Learned estimates of DFT results for real and hypothetical materials (not calculations):

With ML-r²SCAN, we obtain for the (101) surface of NdPd9Ga4 [I4/mcm] a r²SCAN ΔE_ads(H) of -0.6 eV.
With ML-RPBE, we obtain for the (120) surface of triclinic Ge7 Hf1 S7 Y13 [P1̄] a ΔE_H (RPBE) of 0.0 eV.
With ML-RPBE, we obtain for the (101̄0) surface of hexagonal Ga1 O1 Zr2 [P6₃/mmc] a RPBE Ead(OH) of -1.5 eV.
With an ML model of the study of adsorption in HSE06 (starting from r2SCAN's structures), we obtain for the (001) surface of tetragonal Bi3 In4 Na1 [I4/mmm] a hybrid-DFT (HSE06) adsorption energy for *S of -0.3 eV.